A fitted model's guesses for real and hypothetical materials (not simulated directly).

With ML-r²SCAN, we obtain for the (010) surface of ZnGaInAs2S (Imm2) an ionization potential of 5.25 eV.
Calculations on a (011)-oriented Mg<sub>3</sub>Ti<sub>2</sub>SN<sub>4</sub> surface (Immm) with ML-r2SCAN+rVV10 yield an ionization potential of 4.98 eV.
Calculations on a (10-11)-oriented Cs<sub>4</sub>CeY<sub>3</sub>Se<sub>8</sub> surface (R-3m) with ML-r2SCAN+rVV10 yield an ionization potential of 2.40 eV.
With ML-r²SCAN, we obtain for a (100)-oriented K<sub>3</sub>GdO<sub>3</sub> surface (I-43m) an ionization potential of 2.38 eV.
With ML-r²SCAN, we obtain for a (11-23)-oriented Na<sub>4</sub>Tm<sub>6</sub>In<sub>3</sub>BiS<sub>17</sub> surface (R-3m) (remark: 4f levels left out) an ionization potential of 5.45 eV.
Calculations on a (114)-oriented CuInS<sub>2</sub> surface (I-42d) with ML-r2SCAN+rVV10 yield an ionization potential of 5.14 eV.
Calculations on the (0001) surface of NbSiO3 (P-31m) with ML-r²SCAN yield an ionization potential of 4.88 eV.
With ML-r2SCAN+rVV10, we obtain for a (1-12)-oriented C<sub>12</sub>H<sub>17</sub>NOZn surface (P-1) an ionization potential of 5.08 eV.